amorphous Ni85Fe10B5
functional: ML-r²SCAN
remark: a learned potential made the glass
energy of formation from the elements: 0.07 eV atom⁻¹

Ti0.48Si0.37B0.15 glass
functional: ML-r²SCAN
remark: a learned potential made the glass; the modulus is about 15% above a fully relaxed glass's
modulus of elasticity in tension: 169 GPa

F5Ge2In in #140
functional: ML-HSE06
estimated VBM–CBM gap: 3.84 eV

FN8NaSi4Sr4 in #104
functional: ML-r²SCAN
estimated VBM–CBM gap: 2.77 eV

Al2Si in Pmma
functional: ML-HSE06+D3
enthalpy of formation: 0.11 eV atom⁻¹

Hf0.72Zr0.15Al0.13O1.935 glass
functional: ML-r2SCAN with HSE06's shift
remark: a learned potential made the glass; this method failed a lab check
estimated Tauc band gap: 5.40 eV

Ir2PtGe3 in Pnma
functional: ML-r²SCAN
modulus of rigidity (G): 84 GPa

Ca4RhSn in C2/c
functional: ML-r²SCAN
modulus of rigidity (G): 15.3 GPa

BaNO4PSi in #154
functional: ML-r²SCAN
κL (avg., isotopically pure, 300 K, r2SCAN-BTE): 2.98 W/(m·K)

Cs5LuNi4O10 in I-4, (100) surface, from the bulk band edges
functional: ML-r²SCAN
ionization energy: 3.69 eV

Ir8PdZnTe6 (iridium palladium zinc telluride) in #47
functional: ML-r²SCAN
enthalpy of formation: 0.00 eV atom⁻¹

H2KP2S6V in #36, neutral vacant K site (Va(K)), K-rich
functional: ML-r2SCAN+U
ΔEf: 4.08 eV

Hf2Be2C3 (hafnium beryllium carbide) in #194
functional: ML-r²SCAN
intrinsic resistivity at 300 K: 24.1 μΩ cm

amorphous Al87Si13 oxynitride with 25% N
functional: ML-r2SCAN+rVV10
remark: a learned potential made the glass
modulus of elasticity in tension: 175 GPa

Zn0.58Mg0.36Hf0.06O1.06 glass
functional: ML-r2SCAN with HSE06's shift
remark: a learned potential made the glass; this method failed a lab check
estimated Tauc band gap: 2.97 eV

Zr9VMo2N15 (zirconium vanadium molybdenum nitride) in #2
functional: ML-GGA-PBEsol
enthalpy of formation: -1.48 eV atom⁻¹